We used a machine-learned model to estimate what the named method would give for every value below; these are not calculations or measurements. Some random noise has been added.

Based on estimated r2SCAN, the relaxed separation work (lower of the values for leaving the impurity on the film or on the substrate) for a film of Ta(110) on Al-ended 211 MAX-type Ti2AlN(0001) with 6.5 atoms/nm² of Cl at the interface (remark: not checked against measurements) is estimated at 0.0 J/m².
When Ag on a host lattice site adjacent to one Mn atom in an interstitial position in germanium is treated with estimated HSE06, the neutral-pair binding energy (positive when the pair is more stable than its separate neutral parts) is 1.7 eV.
Estimated binding energy (separated minus paired, all defects neutral) for a complex of an extra C atom on the monolayer and one Ta atom adsorbed on the sheet at nearest-neighbour separation in monolayer MoSe2 (estimated HSE06): 1.08 eV.
Result for the vacancy-dopant cluster As3V in germanium, estimated HSE06 level, total neutral-cluster binding energy: 4.4 eV.
The estimated r2SCAN dopant segregation energy (best interface site relative to the semiconductor interior, negative if the interface is preferred) for an interface between VSi2 and Si(110) containing Hf at an interstitial site (remark: an idealized interface) is about -3.0 eV.
If estimated r2SCAN is used for interstitial Al sitting between the ScAl3 (Cu3Au type) film and the Si(110) surface (remark: an idealized interface), the resulting segregation energy (minimum dopant energy over interface sites minus its energy within the semiconductor) is -2.5 eV.
System: a film of RuAl(110) on LaScO3(001) (orthorhombic perovskite structure) with S at a dose of 1.3e15 cm^-2 at the interface (remark: this method failed a lab check: a work of adhesion's change between two substrates); functional: estimated r2SCAN+rVV10; interfacial work of separation (both surfaces relaxed, impurity retained by the one that binds it more strongly): 0.5 J/m2.
Entry for interstitial H and one Be atom in place of a host Al atom side by side in rhombohedral LaAlO3: estimated HSE06 pair binding energy (neutral charge states, negative if unbound) = about 5.2 eV.
Method: estimated r2SCAN; property: film-substrate work of separation (including relaxation, with the impurity remaining on the surface where it is more stable); structure: the Cu(001)/ζ-Fe2N-type V2C(111) boundary decorated with an amount of C equivalent to 2/3 ML (remark: not checked against measurements); value: about 1.98 J/m².
We report the estimated r2SCAN interfacial work of separation for CoSi(110) (FeSi structure) coated with Cu(001), with 5.5e14 atoms/cm² of N at the boundary (remark: not checked against measurements) as about 2.0 J/m2.
For the segregation energy per atom (most stable interface position minus a position inside the semiconductor) of Ni at an interstitial site at an interface site in the Ta/Si(110) stack (remark: an idealized interface), estimated r2SCAN yields -1.9 eV.
Turning to the Pt(001)/lithium niobate-type LiTaO3(10-10) interface after the addition of O at a dose of 7.1e14 cm^-2 (remark: this method failed a lab check: a work of adhesion's change between two substrates), the estimated r2SCAN+rVV10 film-substrate work of separation (including relaxation, with the impurity remaining on the surface where it is more stable) amounts to 1.1 J/m2.
When the 1NN complex of interstitial Ag with the Al interstitial in In0.5Ga0.5As, with In and Ga in alternate (001) planes (the real alloy is mostly random) (remark: all defects neutral) is treated with estimated HSE06, the binding energy is 0.28 eV.
Density functional theory with estimated r2SCAN puts the work of separation for the Al(111)/Ti-ended TiB2(0001) (aluminium diboride structure) interface after the addition of 1.4e15 S atoms per square centimetre (remark: not checked against measurements) at 1.73 J/m².
According to estimated HSE06, the binding energy (cost of moving the two defects far apart, all species neutral) for the nearest-neighbour pair of a single Co interstitial and Cl on the P sublattice in GaP (F-43m) equals 0.65 eV.
The estimated r2SCAN result for the minimum segregation energy (interface minus semiconductor interior, at the most favourable site) of a single Al interstitial at the PtSn (relaxed from COD 1539840)/Si(110) interface (remark: an idealized interface) is -2.20 eV.
Density functional theory with estimated r2SCAN puts the solute segregation energy (energy with the dopant at its preferred interface site less that with it in the semiconductor) for the amorphous HfO2/Ge(001) heterointerface hosting a single B atom replacing Ge (remark: an idealized interface; a learned potential made the glass) at -1.9 eV.
